Rough figures, taken from calculations and perturbed at random.

For the transition level ε(3+/+) measured from the VBM for phosphorus replacing silicon neighboring an oxygen-site vacancy (PSi–VO) in ZrSiO4 (No. 141), the approximate r²SCAN value is 1.94 eV.
For the valence band discontinuity ΔEv (positive if higher in WSe2) for a vertical CdPSe3/WSe2 heterostructure of monolayers (remark: this method failed a lab check: barrier for holes), the approximate r2SCAN+rVV10 with HSE06 band edges value is 1.24 eV.
Going by approximate PBE0, the transition level ε(0/-) measured from the VBM for lanthanum replacing hafnium (LaHf) in ordered Hf0.5Zr0.5O2 (No. 7, ordered alloy phase) should be 1.2 eV.
Going by approximate HSE06, the E_rel (substitutional, Ge atomic layer 2, main interface site = 0) for Sn substituting for Ge or Si at the Ge/Si(110) heterointerface (1.59×10¹⁴/cm²) should be about 0.0 eV.
Based on approximate r²SCAN, the shift of the VBO and CBO (In0.5Al0.5As − InP) for B substituting for Al or In at the In0.5Al0.5As/InP(001) interface (1.43×10¹⁴/cm²) is estimated at 0.01 eV.
Evaluating the upper bound to the energy barrier for migration in three dimensions for Pt migration by the interstitial mechanism in SiC (P63mc, 4H, charge +2) with approximate r²SCAN gives about 3.0 eV.
For interstitial hydrogen at the interface of Si0.5Ge0.5 grown on (111)-oriented silicon (1.95×10¹⁴/cm²) (remark: the alloy is an ordered stand-in), we find the approximate HSE06 segregation energy from bulk Si to be about -0.04 eV.
Using approximate HSE06, we find that the complex binding energy (energy cost of separating the pair) for neutral defects for fluorine replacing nitrogen neighboring indium replacing gallium (FN–InGa) in wurtzite GaN (No. 186) is about 1.05 eV.
We report the approximate r2SCAN+rVV10 interface separation energy for Fm-3m GeTe(110) on P21/m TiS3(001) as about 0.68 J/m².
The transition level ε(2+/+) measured from the VBM for Cl on S's site next to Cl on S's site in 2H-MoS2 (P63/mmc) (remark: Cl_S–Cl_S(+2) has its parts in two layers), according to approximate r²SCAN, is about 0.51 eV.
When H as an interstitial at the interface of In0.5Al0.5As on In0.5Ga0.5As(001) (1.44×10¹⁴ per cm²) is treated with approximate r²SCAN, the energy of segregation to the interface from within In0.5Ga0.5As is 0.06 eV.
Applied to aluminum replacing zinc neighboring magnesium replacing zinc (AlZn–MgZn) in indium gallium zinc oxide (InGaZnO4) (No. 10, ordered alloy phase), approximate HSE06 gives the complex binding energy (energy cost of separating the pair) for neutral defects as -0.24 eV.
For the diffusivity activation energy EA for vacancy-assisted diffusion of substitutional gold on niobium sites in Nb (No. 229, bcc), the approximate r²SCAN value is 3.77 eV.
